Estimated by a model fitted to DFT

hexagonal La$_{2}$O$_{3}$ (P$\bar{3}$m1), zinc–scandium defect pair (ZnLa–ScLa) by ML-estimated hybrid DFT (HSE06) => pair binding energy (Sc$_{\mathrm{La}}$[1+] + Zn$_{\mathrm{La}}$[1+] → (Sc$_{\mathrm{La}}$–Zn$_{\mathrm{La}}$)[2+], > 0 is attractive) 0.49 eV
zinc-blende InP, potassium diffusing interstitially, 1+ charge state by ML-predicted DFT (r2SCAN) => migration barrier 1.16 eV
rutile GeO2 (P42/mnm), Cl on O's site next to Y on Ge's site by ML-estimated hybrid DFT (HSE06) => pair binding energy (Cl$_{\mathrm{O}}$[1+] + Y$_{\mathrm{Ge}}$[1+] → (Cl$_{\mathrm{O}}$–Y$_{\mathrm{Ge}}$)[2+], > 0 is attractive) 0.3 eV
rhombohedral LaAlO3 (R-3c), In on Al's site next to interstitial Li by estimated hybrid DFT (HSE06) => pair binding energy (In$_{\mathrm{Al}}$[0] + Li$_{\mathrm{i}}$[1+] → (In$_{\mathrm{Al}}$–Li$_{\mathrm{i}}$)[1+], > 0 is attractive) 0.08 eV
2H-WSe$_{2}$, germanium–carbon defect pair (GeW–CSe) by ML-estimated hybrid DFT (HSE06) => pair binding energy (C$_{\mathrm{Se}}$[1-] + Ge$_{\mathrm{W}}$[1-] → (C$_{\mathrm{Se}}$–Ge$_{\mathrm{W}}$)[2-], > 0 is attractive) -0.01 eV
2H-WS2 (P63/mmc), Sn on W's site next to Ti on W's site by ML-hybrid DFT (HSE06) => pair binding energy (Sn$_{\mathrm{W}}$[0] + Ti$_{\mathrm{W}}$[0] → (Sn$_{\mathrm{W}}$–Ti$_{\mathrm{W}}$)[0], > 0 is attractive) 0.05 eV
ZB GaAs, yttrium–copper defect pair (YGa–CuGa) by ML-predicted hybrid DFT (HSE06) => pair binding energy (Cu$_{\mathrm{Ga}}$[2-] + Y$_{\mathrm{Ga}}$[0] → (Cu$_{\mathrm{Ga}}$–Y$_{\mathrm{Ga}}$)[2-], > 0 is attractive) 0.08 eV
C (Fd-3m), As on C's site next to Pd on C's site by ML-estimated hybrid DFT (HSE06) => pair binding energy (neutral defects, > 0 is attractive) 3.83 eV
bixbyite In2O3 (Ia-3), Zn on In's site next to interstitial K by surrogate hybrid DFT (HSE06) (remark: shallow levels aren't counted) => charge-state transition level (0/1+) under the CBM 2.15 eV
bixbyite Y$_{2}$O$_{3}$, tungsten diffusing interstitially, neutral charge state by ML-predicted hybrid DFT (HSE06) => migration barrier 1.94 eV
wurtzite ZnO (P6$_{3}$mc), molybdenum–lithium defect pair (MoZn–LiZn) by ML-estimated hybrid DFT (HSE06) => pair binding energy (neutral defects, > 0 is attractive) 2.95 eV
Ge-I, manganese–tellurium defect pair (Mn$_{\mathrm{i}}$–Te$_{\mathrm{Ge}}$) by ML-estimated hybrid DFT (HSE06) => pair binding energy (Te$_{\mathrm{Ge}}$[2+] + Mn$_{\mathrm{i}}$[0] + e⁻ → (Te$_{\mathrm{Ge}}$–Mn$_{\mathrm{i}}$)[1+], > 0 is attractive) 0.48 eV
monoclinic ZrO$_{2}$ (P2$_{1}$/c), beryllium–aluminum defect pair (BeZr–AlZr) by surrogate hybrid DFT (HSE06) => pair binding energy (E$_{F}$ at the CBM, > 0 is attractive) 0.02 eV
sapphire (Al$_{2}$O$_{3}$), nickel–gallium defect pair (Ni$_{\mathrm{i}}$–Ga$_{\mathrm{Al}}$) by ML-hybrid DFT (HSE06) => pair binding energy (Ga$_{\mathrm{Al}}$[0] + Ni$_{\mathrm{i}}$[2+] → (Ga$_{\mathrm{Al}}$–Ni$_{\mathrm{i}}$)[2+], > 0 is attractive) 0.12 eV
wurtzite GaN, copper–phosphorus defect pair (Cu$_{\mathrm{i}}$–P$_{\mathrm{N}}$) by ML-estimated hybrid DFT (HSE06) => pair binding energy (E$_{F}$ at the CBM, > 0 is attractive) 0.49 eV
ordered Hf$_{0.5}$Zr$_{0.5}$O$_{2}$ (Pc), oxygen–vacancy defect pair (O$_{\mathrm{i}}$–V$_{\mathrm{Zr}}$), chemically ordered alloy by ML-predicted hybrid DFT (HSE06) => pair binding energy (neutral defects, > 0 is attractive) 2.2 eV
4H-SiC (P6$_{3}$mc), zinc–carbon defect pair (ZnSi–CSi) by surrogate hybrid DFT (HSE06) => pair binding energy (E$_{F}$ at midgap, > 0 is attractive) 0.08 eV
HfSiO$_{4}$ (I4$_{1}$/amd), indium–germanium defect pair (InSi–GeSi) by ML-estimated hybrid DFT (HSE06) => pair binding energy (Ge$_{\mathrm{Si}}$[1+] + In$_{\mathrm{Si}}$[1+] → (Ge$_{\mathrm{Si}}$–In$_{\mathrm{Si}}$)[2+], > 0 is attractive) -0.09 eV
h-BN (P63/mmc), Be on B's site next to Zn on B's site by surrogate hybrid DFT (HSE06) => pair binding energy (neutral defects, > 0 is attractive) 1.1 eV
α-quartz SiO$_{2}$ (P3$_{2}$21), oxygen–beryllium defect pair (O$_{\mathrm{i}}$–Be$_{\mathrm{i}}$) by estimated hybrid DFT (HSE06) (remark: shallow levels aren't counted) => charge-state transition level (1+/2+) referenced to the VBM 1.14 eV
c-Si, iron–platinum defect pair (Fe$_{\mathrm{i}}$–Pt$_{\mathrm{Si}}$) by ML-estimated hybrid DFT (HSE06) => pair binding energy (Pt$_{\mathrm{Si}}$[1-] + Fe$_{\mathrm{i}}$[0] → (Pt$_{\mathrm{Si}}$–Fe$_{\mathrm{i}}$)[1-], > 0 is attractive) 0.91 eV
monoclinic Ga$_{2}$O$_{3}$, phosphorus–silver defect pair (PO–AgGa) by ML-estimated hybrid DFT (HSE06) (remark: shallow levels aren't counted) => charge-state transition level (1+/3+) referenced to the VBM 2.18 eV
rock-salt MgO, chlorine–zinc defect pair (Cl$_{\mathrm{i}}$–Zn$_{\mathrm{Mg}}$) by ML-hybrid DFT (HSE06) => pair binding energy (Zn$_{\mathrm{Mg}}$[0] + Cl$_{\mathrm{i}}$[1+] → (Zn$_{\mathrm{Mg}}$–Cl$_{\mathrm{i}}$)[1+], > 0 is attractive) 0.51 eV
fcc Rh, vacancy-mediated gallium diffusion on the rhodium sublattice by surrogate DFT (r2SCAN) => migration barrier 1.72 eV